Surrogate-model predictions

A single F atom replacing C immediately neighbouring an extra K atom between lattice sites in 4H-SiC was studied in estimated HSE06, where its neutral-state association energy equals 2.04 eV. Within ML-predicted HSE06, I in place of one O atom beside C at an O site in m-ZrO2 is found to have a Fermi-level-dependent binding energy at the conduction band's bottom of 0.28 eV.